Estimated by a model fitted to DFT

* film of bcc Na(111) on 4H SiC(0001)B: ML-estimated r2SCAN+rVV10 (remark: this method failed a lab check: work of separation) work of separation (WoS) 2.26 J m-2
* film of hexagonal MoN(10-10) on trigonal MgBe2N2(10-11): ML-estimated r2SCAN+rVV10 (remark: this method failed a lab check: work of separation) work of separation (WoS) 1.39 J m-2
* AlF3(01−12) (rhombohedral trifluoride structure) with a Mg(0001) overlayer: ML-estimated r2SCAN+rVV10 (remark: this method failed a lab check: a work of adhesion's change between two substrates) interfacial cleavage energy 0.49 J m-2
* film of hexagonal Be(0001) on hcp Er(10-10): ML-estimated r2SCAN+rVV10 work of separation (WoS) 2.97 J m-2
* film of cubic C(110) on trigonal Li2CeP2(0001): ML-estimated r2SCAN+rVV10 work of separation (WoS) 1.02 J m-2
* film of hexagonal Ru7B3(0001) on cubic BeSe(111)A: ML-estimated r2SCAN+rVV10 (remark: this method failed a lab check: work of separation) work of separation (WoS) 2.67 J m-2
* I4/mcm Ta5Si3(211) on I41md NbP(103): ML-estimated r2SCAN+rVV10 work of separation (WoS) 3.47 J m-2
* film of Ruddlesden-Popper Ca3Ti2O7(100) on monoclinic BiO2(100): ML-estimated r2SCAN+rVV10 work of separation (WoS) 0.84 J m-2